Compound	Theory	Remark	Effective work function [eV]
crystalline IrNi on amorphous Al2O3	ML-r2SCAN	a learned potential made the glass; this method failed a lab check	5.13
Sc3Sb/a-SiO2 gate stack	ML-r2SCAN	a learned potential made the glass; this method failed a lab check	3.42
Ca3Ta/a-HfO2 gate stack	ML-r2SCAN	a learned potential made the glass; this method failed a lab check	3.24
TiY/a-ZrO2 gate stack, with 7 interfacial O atoms per nm²	ML-r2SCAN	a learned potential made the glass; this method failed a lab check	3.50
crystalline Nb3Mo on amorphous HfSiO4	ML-r2SCAN	a learned potential made the glass; this method failed a lab check	4.12
crystalline NbTa on amorphous HfO2	ML-r2SCAN	a learned potential made the glass; this method failed a lab check	3.76
crystalline Hf3MoC4/a-HfO2 gate stack, with 2 interfacial O atoms per nm²	ML-r2SCAN	a learned potential made the glass; this method failed a lab check	4.80
largely disordered Ni3Zr on amorphous ZrO2	ML-r2SCAN	a learned potential made the glass; this method failed a lab check	3.81
CrZn/a-HfSiO4 gate stack, with 2 interfacial O atoms per nm²	ML-r2SCAN	a learned potential made the glass; this method failed a lab check	4.49
Mg3Sr on amorphous HfO2	ML-r2SCAN	a learned potential made the glass; this method failed a lab check	3.21
crystalline AgRe/a-Al2O3 gate stack	ML-r2SCAN	a learned potential made the glass; this method failed a lab check	4.21
AlMg/a-HfO2 gate stack	ML-r2SCAN	a learned potential made the glass; this method failed a lab check	3.31
AgAl/a-ZrO2 gate stack, with 4.5 interfacial O atoms per nm²	ML-r2SCAN	a learned potential made the glass; this method failed a lab check	3.76
crystalline Ni3Tc/a-Al2O3 gate stack	ML-r2SCAN	a learned potential made the glass; this method failed a lab check	4.75
crystalline ScN on amorphous HfO2 with 4.5 O/nm² between them	ML-r2SCAN	a learned potential made the glass; this method failed a lab check	4.29
Ba3Ta/a-HfSiO4 gate stack	ML-r2SCAN	a learned potential made the glass; this method failed a lab check	3.60
Mn3Lu/a-Al2O3 gate stack, with 7 interfacial O atoms per nm²	ML-r2SCAN	a learned potential made the glass; this method failed a lab check	3.79
Cu3Nb/a-Al2O3 gate stack	ML-r2SCAN	a learned potential made the glass; this method failed a lab check	4.02
IrW/a-Al2O3 gate stack	ML-r2SCAN	a learned potential made the glass; this method failed a lab check	4.47
Ba3In on amorphous Al2O3 with 2 O/nm² between them	ML-r2SCAN	a learned potential made the glass; this method failed a lab check	3.14
largely disordered RuRh/a-ZrO2 gate stack, with 7 interfacial O atoms per nm²	ML-r2SCAN	a learned potential made the glass; this method failed a lab check	5.70
W3Os on amorphous HfO2	ML-r2SCAN	a learned potential made the glass; this method failed a lab check	3.97
crystalline MnSiN2 on amorphous ZrO2	ML-r2SCAN	a learned potential made the glass; this method failed a lab check	3.83
largely disordered AlNi/a-Al2O3 gate stack, with 2 interfacial O atoms per nm²	ML-r2SCAN	a learned potential made the glass; this method failed a lab check	4.07
crystalline Os/a-SiO2 gate stack	ML-r2SCAN	a learned potential made the glass; this method failed a lab check	4.81
crystalline W3Nb/a-Al2O3 gate stack	ML-r2SCAN	a learned potential made the glass; this method failed a lab check	4.21
crystalline Al3Ti on amorphous HfO2	ML-r2SCAN	a learned potential made the glass; this method failed a lab check	3.58
crystalline CrTa/a-HfO2 gate stack, with 4.5 interfacial O atoms per nm²	ML-r2SCAN	a learned potential made the glass; this method failed a lab check	4.05
crystalline Nb3Mo on amorphous HfO2	ML-r2SCAN	a learned potential made the glass; this method failed a lab check	3.82
AgSi/a-HfO2 gate stack, with 2 interfacial O atoms per nm²	ML-r2SCAN	a learned potential made the glass; this method failed a lab check	4.07
crystalline Mo3ZrTi4/a-Al2O3 gate stack, with 7 interfacial O atoms per nm²	ML-r2SCAN	a learned potential made the glass; this method failed a lab check	3.78
crystalline RhAlN2 on amorphous ZrO2 with 2 O/nm² between them	ML-r2SCAN	a learned potential made the glass; this method failed a lab check	4.27